Machine-learning estimates (not simulated directly).

With ML-r2SCAN, quasi-harmonic to first order, we obtain for YZr4N6 [Cmcm] a mean linear thermal expansion at 300 K by r2SCAN of 6.8 10⁻⁶/K.